Machine-learning estimates, not calculations

With ML-predicted HSE06, we obtain for the As-O pair (As(Al)–O(Al)) in corundum (Al2O3) an E_bind for neutral defects (isolated defects minus complex) of 2.06 eV. Calculations on B on Si's site next to Te on O's site in α-quartz SiO2 in P3221 with estimated HSE06 (remark: shallow levels aren't counted) yield an Ec − ε(+/0) of 5.11 eV. With surrogate HSE06, we obtain for the F-Sr pair (F(O)–Sr(In)) in bixbyite In2O3 in Ia-3, cubic an E_bind for F(O)^+ + Sr(In)^- → (F(O)–Sr(In))^0 (isolated defects minus complex) of 0.76 eV. Calculations on Nb on Hf's site next to interstitial Cr in monoclinic HfO2 in P21/c with surrogate HSE06 yield an E_bind for Nb(Hf)^+ + Cr(i)^3+ → (Nb(Hf)–Cr(i))^4+ (isolated defects minus complex) of -0.53 eV. With surrogate HSE06, we obtain for the Ba-N pair (Ba(Zr)–N(O)) in monoclinic O2Zr in P21/c, monoclinic (remark: shallow levels aren't counted) an ε(-/3-) − Ev of 2.87 eV. Calculations on the Al-Hf pair (Al(Zn)–Hf(Zn)) in TeZn with ML-estimated HSE06 (remark: shallow levels aren't counted) yield an ε(3+/+) − Ev of 1.14 eV. Calculations on Sb on Ge's site next to interstitial Co in rutile GeO2 in P42/mnm with ML-estimated HSE06 yield an E_bind for Sb(Ge)^+ + Co(i)^+ + 2 e⁻ → (Sb(Ge)–Co(i))^0 (isolated defects minus complex) of -0.15 eV. With estimated HSE06, we obtain for B on Si's site next to Cl on O's site in Si2N2O in Cmc21 (remark: shallow levels aren't counted) an ε(0/2-) − Ev of 5.7 eV. With surrogate r2SCAN, we obtain for migration of the Sr(Si)–V(Si) pair in Si (charge state +2) a migration barrier of 2.21 eV. With ML-estimated HSE06, we obtain for Se on O's site next to interstitial O in hexagonal La2O3 in P-3m1 (remark: shallow levels aren't counted) an Ec − ε(2+/0) of 3.3 eV. With estimated HSE06, we obtain for the C-H pair (C(Ge)–H(i)) in zinc-blende Si0.5Ge0.5 (long-range-ordered alloy) an E_bind for C(Ge)^0 + H(i)^- → (C(Ge)–H(i))^- (isolated defects minus complex) of 0.95 eV. With ML-r2SCAN, we obtain for Cr interstitial migration in fluorite-type CaF2 (charge state +2) a migration barrier of 1.98 eV.